# Surrogate-model predictions for real and hypothetical materials (not calculations)

Fd-3m LiGa(111) on P6/mmm ZrB2(0001), fit 3 / ML-r2SCAN+rVV10 (remark: this method failed a lab check) / work of separation: 2.94 J/m²
film of ZrW2(111) on NbRu(101) / ML-r2SCAN+rVV10 (remark: this method failed a lab check) / work of separation: 5.62 J/m²
Im-3m Li(100) on Pm-3m Sc3InN(110), fit 4 / ML-r2SCAN+rVV10 (remark: this method failed a lab check) / work of separation: 1.55 J/m²
film of GaS(0001) on YNbO4(010) / ML-r2SCAN+rVV10 (remark: this method failed a lab check) / work of separation: 0.31 J/m²
film of MgSiN2(100) on Ta2Si(101), lattice match 2 / ML-r2SCAN+rVV10 (remark: this method failed a lab check) / work of separation: 2.91 J/m²
Fm-3m Pt(111) on P212121 Ag2SiO3(001) / ML-r2SCAN+rVV10 (remark: this method failed a lab check) / work of separation: 1.89 J/m²
film of CaH2(100) on Th3N4(0001), lattice match 2 / ML-r2SCAN+rVV10 (remark: this method failed a lab check) / work of separation: 1.20 J/m²
film of KF(100) on ScN(100) / ML-r2SCAN+rVV10 (remark: this method failed a lab check) / work of separation: 0.45 J/m²